Calculated results with some random noise added

A titanium dopant on a zirconium site in monoclinic zirconia [P21/c] was studied in approximate HSE06, where its (-/2-) CTL above the VBM equals 4.88 eV. The complex formed by a silicon dopant on a gallium site and a fluorine dopant on an oxygen site in beta-gallium oxide [C2/m] was studied in approximate HSE06 (remark: F_O–Si_Ga(0) has rearranged away from the named sites; at or just beyond a band edge in HSE06), where its (2+/0) CTL above the VBM equals 3.82 eV. The complex formed by a vacancy on the yttrium sublattice and a fluorine dopant on an oxygen site in cubic yttrium oxide was studied in approximate HSE06 (remark: at or just beyond a band edge in HSE06), where its (2-/4-) CTL above the VBM equals 6.2 eV. C on Si's site next to S on O's site in alpha-quartz SiO2 [P3221] was studied in approximate HSE06 (remark: C_Si–S_O can rearrange into a lower defect), where its (+/0) CTL above the VBM equals 1.64 eV. Within approximate HSE06, the complex formed by a vacancy on the nitrogen sublattice and a titanium dopant on a silicon site in beta-silicon nitride [P63/m] is found to have a (-/2-) CTL above the VBM of 3.37 eV. P on Ge's site next to Sb on Ge's site in diamond-cubic Ge [Fd-3m] was studied in approximate HSE06, where its (2+/0) CTL above the VBM equals 0.28 eV. Mg on B's site next to a vacancy of N in BN [F-43m] was studied in approximate HSE06, where its (0/-) CTL above the VBM equals 4.85 eV. The complex formed by interstitial fluorine and a cadmium dopant on a gallium site in wurtzite gallium nitride was studied in approximate HSE06 (remark: Cd_Ga–F_i can rearrange into a lower defect), where its (-/2-) CTL above the VBM equals 1.65 eV. Within approximate HSE06, the complex formed by a tungsten dopant on a hafnium site and a magnesium dopant on a hafnium site in ordered Hf0.5Zr0.5O2 [Pc] (ordered alloy phase) (remark: some electrons of Mg_Hf–W_Hf(-5) may be the host's own; Mg_Hf–W_Hf(-5) may not be converged; some electrons of Mg_Hf–W_Hf(-6) may be the host's own; Mg_Hf–W_Hf(-6) may not be converged) is found to have a (5-/6-) CTL above the VBM of 5.12 eV. Within approximate HSE06, the carbon–vacancy pair in diamond cubic silicon is found to have a (-/2-) CTL above the VBM of 0.86 eV. Within approximate HSE06, the complex formed by a magnesium dopant on an aluminum site and a carbon dopant on a nitrogen site in wurtzite aluminum nitride [P63mc] is found to have a (0/-) CTL above the VBM of 1.34 eV. The complex formed by a nitrogen dopant on an oxygen site and a calcium dopant on a lanthanum site in rhombohedral lanthanum aluminate [R-3c] was studied in approximate HSE06 (remark: the host may rearrange around Ca_La–N_O(+1)), where its (+/-) CTL above the VBM equals 1.87 eV. Al on Si's site next to interstitial H in HfSiO4 [I41/amd] was studied in approximate HSE06, where its (0/2-) CTL above the VBM equals 4.76 eV. Within approximate HSE06, the complex formed by a titanium dopant on a silicon site and a phosphorus dopant on a silicon site in 4H-silicon carbide is found to have a (+/0) CTL above the VBM of 2.74 eV. Within approximate HSE06, a vacancy on the zinc sublattice in sphalerite zinc selenide is found to have a (0/-) CTL above the VBM of 0.31 eV. A nitrogen dopant on an oxygen site in theta-alumina was studied in approximate HSE06, where its (3+/2+) CTL above the VBM equals 0.45 eV. Within approximate HSE06, the complex formed by a zirconium dopant on a hafnium site and a carbon dopant on an oxygen site in o-hafnium oxide [Pca21] is found to have a (3+/+) CTL above the VBM of 3.05 eV. The complex formed by a vacancy on the zinc sublattice and a tungsten dopant on an indium site in IGZO [P2/m] (ordered alloy phase) was studied in approximate HSE06, where its (2+/+) CTL above the VBM equals 0.14 eV. Within approximate HSE06, Si on Ga's site next to Te on P's site in zinc-blende GaP [F-43m] is found to have a (2+/0) CTL above the VBM of 1.59 eV. Within approximate HSE06, the complex formed by a vacancy on the indium sublattice and a selenium dopant on a phosphorus site in zincblende indium phosphide (remark: Se_P–v_In can rearrange into a lower defect) is found to have a (0/-) CTL above the VBM of 0.02 eV. Within approximate HSE06, the complex formed by a vacancy on the oxygen sublattice and a fluorine dopant on an oxygen site in bixbyite indium oxide is found to have a (2+/+) CTL above the VBM of 2.11 eV.